Estimated by a model fitted to DFT

We ran ML-r2SCAN+rVV10 on Fm-3m LaSe(100) on Pnnm OsP2(010) (remark: this method failed a lab check: work of separation) and found that its W_sep is 1.93 J/m².

We ran ML-r2SCAN+rVV10 on Cmcm YSi(010) on C2/m TaAs2(20-1) and found that its W_sep is 2.3 J/m².

We ran ML-r2SCAN+rVV10 on Mg(0001) on top of CaTiO3(001) (orthorhombic perovskite type) (remark: this method failed a lab check: a work of adhesion's change between two substrates) and found that its W_sep is 0.9 J/m².

When an AuBr(001)/Rh2S3(010) junction is calculated with ML-r2SCAN+rVV10, the W_sep is 0.25 J/m².

When P-62m TaN(10-10) on R-3m RbErS2(0001) is calculated with ML-r2SCAN+rVV10 (remark: this method failed a lab check: work of separation), the W_sep is 0.44 J/m².

We ran ML-r2SCAN+rVV10 on CuZn(110) on top of ZrO2-terminated BaZrO3(001) (cubic perovskite type) (remark: this method failed a lab check: a work of adhesion's change between two substrates) and found that its W_sep is 0.99 J/m².

We ran ML-r2SCAN+rVV10 on a Nb2C(201)/YGe(010) junction and found that its W_sep is 2.81 J/m².

We ran ML-r2SCAN+rVV10 on an AlB2(0001)/TiSi2(111) (Fddd) junction and found that its W_sep is 1.91 J/m².

When a Mn2Au(110)/AlInAs2(100) [zincblende (110)] junction is calculated with ML-r2SCAN+rVV10 (remark: this method failed a lab check: work of separation), the W_sep is 1.5 J/m².

When a Cr5B3(101)/SrRuO3(100) junction is calculated with ML-r2SCAN+rVV10, the W_sep is 3.57 J/m².

When a Ga(001)/SrPd2(100) junction is calculated with ML-r2SCAN+rVV10, the W_sep is 2.5 J/m².

We ran ML-r2SCAN+rVV10 on an Y3TaO7(110)/Sc2O2S(0001) junction and found that its W_sep is 2.13 J/m².

When Fm-3m BaO(100) on Pnnm InS(100) is calculated with ML-r2SCAN+rVV10, the W_sep is 0.38 J/m².

We ran ML-r2SCAN+rVV10 on a NbRu(111)/UO3(100) junction (remark: this method failed a lab check: work of separation) and found that its W_sep is 3.09 J/m².

We ran ML-r2SCAN+rVV10 on a PrCd(100)/WO3(001) junction (remark: this method failed a lab check: work of separation) and found that its W_sep is 3.83 J/m².

When Ru(0001) on top of Nb-terminated Nb2AlC(0001) (211 MAX type) is calculated with ML-r2SCAN+rVV10 (remark: this method has passed no lab check, and failed one on pairs that react), the W_sep is 5.87 J/m².